Learned estimates of DFT results:

We ran ML-r²SCAN on SnAl2NiO6 in R3 (at 300 K) and found that its Cv-weighted anharmonic phonon linewidth as % of frequency is 1.13.

We ran ML-r²SCAN on Sn3Mn3SrO9 in P6_3 (at 300 K) and found that its Cv-weighted anharmonic phonon linewidth as % of frequency is 3.57.

We ran ML-r2SCAN+rVV10 on CdMgSeO in P3m1 (at 300 K) and found that its Cv-weighted anharmonic phonon linewidth as % of frequency is 1.87.

We ran ML-r2SCAN+rVV10 on NiSiSe3 in C2/m (at 300 K) and found that its Cv-weighted anharmonic phonon linewidth as % of frequency is 0.80.

We ran ML-r2SCAN+rVV10 on HgIn6Zr2Y6TeSe16 in P-42m (at 300 K) and found that its Cv-weighted anharmonic phonon linewidth as % of frequency is 5.11.

When Ge2TeSe2 in Cc (at 300 K) is calculated with ML-r2SCAN+rVV10, the Cv-weighted anharmonic phonon linewidth as % of frequency is 3.32.

When Cr2Se9 in C2/c (at 300 K) is calculated with ML-r2SCAN+rVV10, the Cv-weighted anharmonic phonon linewidth as % of frequency is 1.95.

When ordered Mg0.5Hg0.5Se0.5S0.5 in R3m (at 300 K) is calculated with ML-r2SCAN+rVV10, the Cv-weighted anharmonic phonon linewidth as % of frequency is 4.95.

When ordered BaIn2Te1.5Se2.5 in C2 (at 300 K) is calculated with ML-r²SCAN, the Cv-weighted anharmonic phonon linewidth as % of frequency is 3.08.

We ran ML-r²SCAN on NaCaAlF6 in P321 (at 300 K) and found that its Cv-weighted anharmonic phonon linewidth as % of frequency is 3.39.

When Bi2BaF8 in C2/m (at 300 K) is calculated with ML-r²SCAN, the Cv-weighted anharmonic phonon linewidth as % of frequency is 7.90.

When LaO(OH) (lanthanum oxyhydroxide) in Pnma (at 300 K) is calculated with ML-r2SCAN+U, the Cv-weighted anharmonic phonon linewidth as % of frequency is 5.65.

We ran ML-r2SCAN+U on Ni3Zr4Mg3Li12O20 in C2/m (at 300 K) and found that its Cv-weighted anharmonic phonon linewidth as % of frequency is 4.86.

When MnLaSbO in P4/nmm (at 300 K) is calculated with ML-r²SCAN, the Cv-weighted anharmonic phonon linewidth as % of frequency is 1.26.

We ran ML-r²SCAN on Na2Np2O7 (sodium dineptunate) in P2_1/c (at 300 K) and found that its Cv-weighted anharmonic phonon linewidth as % of frequency is 4.52.

When δ-aluminum oxyhydroxide in Pmn2_1 (at 300 K) is calculated with ML-r2SCAN+U, the Cv-weighted anharmonic phonon linewidth as % of frequency is 0.92.

We ran ML-r²SCAN on CaNaB5O9 in P2_1/c (at 300 K) and found that its Cv-weighted anharmonic phonon linewidth as % of frequency is 2.67.

When MnNiO2 in C2/m (at 300 K) is calculated with ML-r2SCAN+U, the Cv-weighted anharmonic phonon linewidth as % of frequency is 1.84.

When CaAl4O7 (calcium dialuminate) in Pmn2_1 (at 300 K) is calculated with ML-r²SCAN, the Cv-weighted anharmonic phonon linewidth as % of frequency is 2.94.

We ran ML-r2SCAN+rVV10 on AlO (aluminum monoxide) in R-3m (at 300 K) and found that its Cv-weighted anharmonic phonon linewidth as % of frequency is 0.80.

When GaSbS in C2/m (at 300 K) is calculated with ML-r2SCAN+rVV10, the Cv-weighted anharmonic phonon linewidth as % of frequency is 0.92.

We ran ML-r²SCAN on Hg6Cu6Ca4Ba2Te5S10 in C2/c (at 300 K) and found that its Cv-weighted anharmonic phonon linewidth as % of frequency is 6.36.

When SnCa4SrSi2O8I4 in P1 (at 300 K) is calculated with ML-r²SCAN, the Cv-weighted anharmonic phonon linewidth as % of frequency is 4.44.

We ran ML-r2SCAN+U on CdMn2P2O8 in P-1 (at 300 K) and found that its Cv-weighted anharmonic phonon linewidth as % of frequency is 3.82.